Sc2CuOs3 [P63/mmc]
functional: ML-r2SCAN meta-GGA
modulus of rigidity: 61 GPa

BiMgNa(100) surface [P4/nmm, No. 129]
functional: ML-r2SCAN+rVV10
ionization potential: 3.68 eV

Ga₂ZrCaBa₃O₁₄ [Pccn, No. 56]
functional: ML-r2SCAN meta-GGA
optical dielectric constant calculated with r2SCAN: 3.38

VNiNa₂F₇ [Imma, No. 74]
functional: ML-HSE06 hybrid DFT
estimated E_g: 3.57 eV

Zn₆SeS₂O₁₅ [P31m, No. 157]
functional: ML-HSE06 hybrid DFT
estimated E_g: 4.23 eV

LaSi2N3Cl2 [R32]
functional: ML-r2SCAN+rVV10, without spin-orbit coupling, averaged at 300 K, over all directions
direction-averaged hole mass: 1.97 m_e

amorphous Al63Ti27Fe10 oxide
functional: ML-r2SCAN+rVV10
remark: a learned potential made the glass
modulus of elasticity: 144 GPa

amorphous Si₁₇.₉Mg₁₆.₃Al₅.₆O₆₀.₃
functional: ML-r2SCAN meta-GGA
remark: a learned potential made the glass
estimated band gap including tail states: 4.25 eV

Tl3Fe on amorphous ZrO2
functional: ML-r2SCAN meta-GGA
remark: a learned potential made the glass
unrelaxed work of adhesion: 0.32 J/m^2

amorphous germanium-arsenic-selenium (23 at.% Ge, 17 at.% As and 60 at.% Se)
functional: ML-r2SCAN+rVV10
remark: a learned potential made the glass
formation energy per atom: -0.13 eV per atom

W(110) on B-terminated rhombohedral MoB2-type MoB₂(0001)
functional: ML-r2SCAN+rVV10
remark: this method failed a lab check
ideal work of separation: 5.40 J/m^2

RuNb on amorphous SiO2
functional: ML-r2SCAN meta-GGA
remark: a learned potential made the glass; this method failed a lab check
effective work function of the metal on the dielectric: 4.07 eV

CaAs2O6 [C2/m], (001) surface
functional: ML-r2SCAN meta-GGA
specific surface energy: 1.01 J/m^2

monoclinic ZnV₂O₆(001)/orthorhombic Bi₂TeO₆(111) interface
functional: ML-r2SCAN+rVV10
remark: this method failed a lab check
ideal work of separation: 1.10 J/m^2

Ni₃Co₂Th(010) surface [Cmmm, No. 65]
functional: ML-r2SCAN meta-GGA
r²SCAN adsorption energy of CH₃: -0.10 eV

Co₂Se₃(100) (Pbcn) covered by cubic LaH₂(110)
functional: ML-r2SCAN+rVV10 with HSE06 band edges
remark: this method failed a lab check
E_c − E_F at the interface: 0.37 eV

molybdenum (Mo), isolated Ti solute atom
functional: ML-r2SCAN meta-GGA
ΔH_sol (elemental solute reference): -0.98 eV

tetragonal Sr₂Nb₅O₉(001)/cubic HoTe(100) interface
functional: ML-r2SCAN+rVV10
remark: this method failed a lab check
ideal work of separation: 1.18 J/m^2

Al₃NiSc [P2₁/m, No. 11]
functional: ML-r2SCAN meta-GGA
estimated E_g: 0.00 eV

amorphous germanium-tellurium-sulfur (29 at.% Ge, 41 at.% Te and 30 at.% S)
functional: ML-r2SCAN+rVV10
remark: a learned potential made the glass
formation energy per atom: -0.09 eV per atom

ZrGe₂F₈ [C2/m, No. 12]
functional: ML-r2SCAN+D4
bulk elastic modulus: 20.6 GPa

aluminum tantalate (AlTaO₄) [P2/c, No. 13], V_O defect
functional: ML-HSE06 hybrid DFT
remark: further charges may be stable
acceptor level (0/−) above E_v: 4.99 eV

Mn₂TeCl₂ [I4̄m2, No. 119], at 300 K
functional: ML-r2SCAN+rVV10
κ_L (isotopically pure): 2.06 W/(m K)

a-ZrO₂/Pt₃Ba interface
functional: ML-r2SCAN meta-GGA
remark: a learned potential made the glass; this method failed a lab check
effective work function of the metal on the dielectric: 3.87 eV